Neural-network predictions for possibly hypothetical materials.

Task: estimate the ML model of a dielectric-dependent hybrid + SOC result for the interface of β-Al0.75In0.25GaO3 with β-Al1.25In0.5Ga0.25O3, pseudomorphic on β-AlGaO3(−201) (remark: this method failed a lab check).
Answer: Ev(β-Al0.75In0.25GaO3) - Ev(β-Al1.25In0.5Ga0.25O3) -0.08 eV